| crystal | theory | electron barrier [eV] |
|---|---|---|
| Co(0001)/HfO₂(110) (polar orthorhombic hafnia type) interface | ML-r²SCAN+rVV10 with HSE06 band edges | 2.8 |
| Ru(0001) on Ga2O3(11−20) (corundum structure) | ML-r²SCAN+rVV10 with HSE06 band edges | 1.1 |
| Cr(110) on Mg-ended KMgF3(001) (cubic perovskite structure) | ML-r²SCAN+rVV10 with HSE06 band edges | 3.9 |
| Sn(100)/scheelite-type CaWO₄(112) interface | ML-r²SCAN+rVV10 with HSE06 band edges | 1.3 |
| CuZn(110) on SiO2(100) (rutile structure) | ML-r²SCAN+rVV10 with HSE06 band edges | 2.4 |
| Au(111)/fluorite-type BaF₂(110) interface | ML-r²SCAN+rVV10 with HSE06 band edges | 5.1 |
| Cu₃Au(111)/Ga₂O₃(112̄0) (corundum type) interface | ML-r²SCAN+rVV10 with HSE06 band edges | 0.8 |
| Cd(0001)/thortveitite-type Y₂Si₂O₇(110) interface | ML-r²SCAN+rVV10 with HSE06 band edges | 2.4 |